Estimates from a network trained on simulations for materials that may not exist

Task: estimate the ML-r2SCAN+rVV10 result for melt-quenched amorphous Ge16Sb18Te66 (at.%) (remark: a learned potential made the glass).
Answer: density (d) 5.67 g/cm^3

Task: estimate the ML-r2SCAN+rVV10 result for amorphous Al65H35 oxynitride with 32% N (remark: a learned potential made the glass).
Answer: density (d) 3.05 g/cm^3

Task: estimate the ML-r2SCAN+rVV10 result for melt-quenched amorphous Ge12P19Se64S5 (at.%) (remark: a learned potential made the glass).
Answer: density (d) 3.81 g/cm^3

Task: estimate the ML-r2SCAN+rVV10 result for amorphous As13Hf77Se10 (remark: a learned potential made the glass).
Answer: density (d) 12.67 g/cm^3

Task: estimate the ML-r2SCAN+rVV10 result for melt-quenched amorphous BaO–ZrO2 (61 mol% BaO, 39 mol% ZrO2) (remark: a learned potential made the glass).
Answer: density (d) 5.30 g/cm^3

Task: estimate the ML-r2SCAN+rVV10 result for amorphous Si46Pd38B8In8 oxide (remark: a learned potential made the glass).
Answer: density (d) 3.84 g/cm^3

Task: estimate the ML-r2SCAN+rVV10 result for melt-quenched amorphous Bi37Ge43Sb20 (at.%) (remark: a learned potential made the glass).
Answer: density (d) 6.74 g/cm^3

Q: What does ML-r2SCAN+rVV10 give for melt-quenched amorphous Si0.52Y0.48O0.42N0.89 (remark: a learned potential made the glass)?
A: The density (d) is 4.20 g/cm^3.

Task: estimate the ML-r2SCAN+rVV10 result for melt-quenched amorphous In18Ge10Te72 (at.%) (remark: a learned potential made the glass).
Answer: density (d) 5.68 g/cm^3

Task: estimate the ML-r2SCAN+rVV10 result for melt-quenched amorphous Ga7Ge17Se76 (at.%) (remark: a learned potential made the glass).
Answer: density (d) 4.27 g/cm^3

Q: What does ML-r2SCAN+rVV10 give for melt-quenched amorphous Y0.6Sr0.4O1.13N0.11 (remark: a learned potential made the glass)?
A: The density (d) is 4.77 g/cm^3.

Q: What does ML-r2SCAN+rVV10 give for melt-quenched amorphous Ge14Te26Se60 (at.%) (remark: a learned potential made the glass)?
A: The density (d) is 4.67 g/cm^3.

Q: What does ML-r2SCAN+rVV10 give for melt-quenched amorphous Y2O3–ZrO2 (37.9 mol% Y2O3, 62.1 mol% ZrO2) (remark: a learned potential made the glass)?
A: The density (d) is 5.31 g/cm^3.

Task: estimate the ML-r2SCAN+rVV10 result for melt-quenched amorphous Ga2O3–ZnO–MgO (51.5 mol% Ga2O3, 40.9 mol% ZnO, 7.6 mol% MgO) (remark: a learned potential made the glass).
Answer: density (d) 5.16 g/cm^3

Task: estimate the ML-r2SCAN meta-GGA result for a-Fe77Ni8Ge4B11 (at.%) (remark: a learned potential made the glass).
Answer: density (d) 7.61 g/cm^3

Task: estimate the ML-r2SCAN+rVV10 result for amorphous Si59Mo41 oxynitride with 50% N (remark: a learned potential made the glass).
Answer: density (d) 4.08 g/cm^3